# ML estimates for known or invented materials

## amorphous Te82Al18 oxynitride with 28% N
ML-DFT-r2SCAN results
remark: a learned potential made the glass
ε_s: 18.4

## amorphous Si-Ca-Al-O-N (cation ratio Si:Ca:Al = 45:29:26, N/(N+O) = 0.33)
ML-DFT-r2SCAN results
remark: a learned potential made the glass
ε_s: 9.4

## amorphous Ti50Nb37Zr13 oxynitride with 10% N
ML-DFT-r2SCAN results
remark: a learned potential made the glass
ε_s: 29.3

## amorphous Ni90Ta10 oxide
ML-DFT-r2SCAN results
remark: a learned potential made the glass
ε_s: 13.6

## amorphous Al56Pt31Si13 oxide
ML-DFT-r2SCAN results
remark: a learned potential made the glass
ε_s: 9.2

## amorphous MgScOx (Mg:Sc = 68:32)
ML-DFT-r2SCAN results
remark: a learned potential made the glass
ε_s: 13.6

## amorphous B48Si22H14C16 at 2.239 g/cm³
ML-DFT-r2SCAN results
remark: a learned potential made the glass
ε_s: 15.2

## amorphous BTaSiOx (B:Ta:Si = 51:42:7)
ML-DFT-r2SCAN results
remark: a learned potential made the glass
ε_s: 9.3

## amorphous Hf-La-O-N (cation ratio Hf:La = 54:46, N/(N+O) = 0.07)
ML-DFT-r2SCAN results
remark: a learned potential made the glass
ε_s: 22.6

## amorphous Si:H (7 at.% H, ρ = 2.226 g/cm³)
ML-DFT-r2SCAN results
remark: a learned potential made the glass
ε_s: 15.5

## amorphous ScMgLaOx (Sc:Mg:La = 48:39:13)
ML-DFT-r2SCAN results
remark: a learned potential made the glass
ε_s: 17.9

## amorphous PSiTiOx (P:Si:Ti = 64:21:15)
ML-DFT-r2SCAN results
remark: a learned potential made the glass
ε_s: 6.45

## amorphous SiZrBOx (Si:Zr:B = 62:24:14)
ML-DFT-r2SCAN results
remark: a learned potential made the glass
ε_s: 6.12

## amorphous niobium bismuth oxide (Bi/(Nb+Bi) = 0.14)
ML-DFT-r2SCAN results
remark: a learned potential made the glass
ε_s: 25.5

## amorphous AlHfYZrOx (Al:Hf:Y:Zr = 59:18:16:7)
ML-DFT-r2SCAN results
remark: a learned potential made the glass
ε_s: 13.2

## amorphous As–Se–S (43 at.% As, 50 at.% Se and 7 at.% S)
ML-DFT-r2SCAN results
remark: a learned potential made the glass
ε_s: 11.2

## amorphous Si-Zr-O-N (cation ratio Si:Zr = 86:14, N/(N+O) = 0.85)
ML-DFT-r2SCAN results
remark: a learned potential made the glass
ε_s: 10.3

## amorphous LuYSiOx (Lu:Y:Si = 48:40:12)
ML-DFT-r2SCAN results
remark: a learned potential made the glass
ε_s: 15.4

## amorphous silicon phosphorus lithium oxide (P/(Si+P+Li) = 0.1, Li/(Si+P+Li) = 0.06)
ML-DFT-r2SCAN results
remark: a learned potential made the glass
ε_s: 4.11

## amorphous AlNbTaOx (Al:Nb:Ta = 73:14:13)
ML-DFT-r2SCAN results
remark: a learned potential made the glass
ε_s: 11.8

## amorphous Hf56Ni35Zr9 oxide
ML-DFT-r2SCAN results
remark: a learned potential made the glass
ε_s: 18.7

## silicon-nitrogen-hydrogen glass (22 at.% Si, 50 at.% N and 28 at.% H, 2.855 g/cm3)
ML-DFT-r2SCAN results
remark: a learned potential made the glass
ε_s: 7.17

## amorphous zirconium titanium hafnium tellurium oxide (Zr₀.₄₈Ti₀.₃₄Hf₀.₁₂Te₀.₀₆O₂)
ML-DFT-r2SCAN results
remark: a learned potential made the glass
ε_s: 24.0

## amorphous silicon lutetium oxide (Lu/(Si+Lu) = 0.11)
ML-DFT-r2SCAN results
remark: a learned potential made the glass
ε_s: 4.68

## amorphous ZrHfLaOx (Zr:Hf:La = 51:31:18)
ML-DFT-r2SCAN results
remark: a learned potential made the glass
ε_s: 22.7

## amorphous Hf62Zr31Si7 oxynitride with 50% N
ML-DFT-r2SCAN results
remark: a learned potential made the glass
ε_s: 25.2

## amorphous Ti43Hf33W16Zr8 oxide
ML-DFT-r2SCAN results
remark: a learned potential made the glass
ε_s: 20.8

## amorphous SiLaAlTiOx (Si:La:Al:Ti = 55:23:12:10)
ML-DFT-r2SCAN results
remark: a learned potential made the glass
ε_s: 9.7

## amorphous SiZrAlOx (Si:Zr:Al = 50:42:8)
ML-DFT-r2SCAN results
remark: a learned potential made the glass
ε_s: 9.6

## amorphous ZnSiZrSnOx (Zn:Si:Zr:Sn = 42:32:14:12)
ML-DFT-r2SCAN results
remark: a learned potential made the glass
ε_s: 11.0

## amorphous SiGaGeOx (Si:Ga:Ge = 41:33:26)
ML-DFT-r2SCAN results
remark: a learned potential made the glass
ε_s: 6.05

## amorphous Zr-Hf-O-N (cation ratio Zr:Hf = 59:41, N/(N+O) = 0.2)
ML-DFT-r2SCAN results
remark: a learned potential made the glass
ε_s: 24.7